Estimated by a model fitted to DFT

{"formula": "InGaZnO4", "sg": "P2/m", "case": "Sc-on-In substitution paired with the V_In defect at nearest-neighbour distance, an ordered alloy", "xc": "surrogate HSE06", "complex binding energy for total charge 0 [eV]": 0.13}
{"formula": "β-Si3N4", "case": "Ge on Si's site next to interstitial Cr", "xc": "ML-estimated HSE06", "pair binding energy (Ge_Si(0) + Cr_i(+1) → Ge_Si–Cr_i(+1)) [eV]": 0.25}
{"formula": "zinc-blende AlAs", "case": "interstitial Mn beside C substituting for Al", "xc": "surrogate HSE06", "Fermi-level-dependent binding energy at the valence band's top [eV]": -0.31}
{"formula": "Hf0.5Zr0.5O2 in hafnia's polar orthorhombic form, with Hf and Zr in alternate (001) planes", "case": "nearest-neighbour pair of interstitial O and Fe at a site normally held by Hf", "xc": "estimated HSE06", "binding energy (positive if they attract) (Fe_Hf(-4) + O_i(-2) → Fe_Hf–O_i(-6)) [eV]": -0.12}
{"formula": "silicon", "case": "nearest-neighbor pair of a Ni atom occupying a Si site and a N atom occupying a Si site", "xc": "surrogate HSE06", "binding energy (attraction positive) for N_Si(0) + Ni_Si(-1) → N_Si–Ni_Si(-1) [eV]": 1.7}
{"formula": "monoclinic ZrO2", "sg": "P21/c", "case": "interstitial hydrogen adjacent to interstitial vanadium", "xc": "estimated HSE06", "binding energy (positive if they attract) (H_i(+1) + vanadium_i(+3) → H_i–vanadium_i(+4)) [eV]": -0.31}
{"formula": "4H-SiC", "case": "substitutional F on the C sublattice paired with S at a Si site", "xc": "ML-HSE06", "binding energy (positive if they attract) (F_C(-1) + S_Si(0) → F_C–S_Si(-1)) [eV]": 2.99}
{"formula": "bixbyite In2O3", "sg": "Ia-3", "case": "first-neighbour pair formed by the S_O substitutional defect and P occupying one O site", "xc": "ML-HSE06", "binding energy (positive if they attract) (P_O(-1) + S_O(0) → P_O–S_O(-1)) [eV]": 0.21}
{"formula": "wurtzite GaN", "case": "nearest-neighbor pair of an O atom at an interstitial site and substitutional Fe on the Ga sublattice", "xc": "ML-estimated HSE06", "binding energy (positive if they attract) (between neutral defects) [eV]": 0.21}
{"formula": "fluorite CeO2", "case": "As on O's site next to Zr on Ce's site", "xc": "surrogate HSE06", "neutral binding energy [eV]": 0.84}
{"formula": "cubic Y2O3", "case": "Fe_Y substitutional defect as a nearest neighbour of F on the O sublattice", "xc": "ML-estimated HSE06", "binding energy (positive if they attract) (between neutral defects) [eV]": 2.67}
{"formula": "HfO2", "sg": "Pca21", "case": "C_O substitutional defect as a nearest neighbour of Fe occupying one Hf site", "xc": "ML-predicted HSE06", "binding energy (positive if they attract) (C_O(+3) + Fe_Hf(-1) → C_O–Fe_Hf(+2)) [eV]": 2.71}